{"formula": "Si5Sn5Sb2S8", "sg": "I4/mmm", "case": "(001) surface", "xc": "ML-r²SCAN+rVV10", "work function [eV]": 4.4}
{"formula": "(1 1 4)-oriented CdCoGe surface", "sg": "P4/nmm", "xc": "ML-r2SCAN", "work function [eV]": 4.4}
{"formula": "(1 1 0)-oriented AlInPd4 surface", "sg": "Pmn21", "xc": "ML-r²SCAN+rVV10", "work function [eV]": 4.6}
{"formula": "TaFe", "sg": "P63/mmc", "case": "(10-10) surface", "xc": "ML-r2SCAN", "work function [eV]": 4.3}
{"formula": "(5 1 0)-oriented Sn4PdRh2 surface", "sg": "C2/m", "xc": "ML-r2SCAN", "work function [eV]": 4.4}
{"formula": "(0 1 0)-oriented RuIr12Ga34 surface", "sg": "Pc", "xc": "ML-r2SCAN", "work function [eV]": 4.5}
{"formula": "(1 0 0)-oriented RuScY2 surface", "sg": "Pnma", "xc": "ML-r2SCAN", "work function [eV]": 2.8}
{"formula": "(01-12)-oriented Mn3Cr2Si surface", "sg": "P-3m1", "xc": "ML-r2SCAN", "work function [eV]": 4.5}
{"formula": "(0 1 -2)-oriented GaZn4Cu7 surface", "sg": "P-1", "xc": "ML-r2SCAN", "work function [eV]": 4.8}
{"formula": "(1 5 1)-oriented MgYGe surface", "sg": "Cmcm", "xc": "ML-r2SCAN", "work function [eV]": 3.5}
{"formula": "Ca3La12In7Ge11", "sg": "Ibam", "case": "(011) surface", "xc": "ML-r2SCAN", "work function [eV]": 3.3}
{"formula": "Y6Pd2S", "sg": "P21/c", "case": "(010) surface", "xc": "ML-r2SCAN", "work function [eV]": 2.9}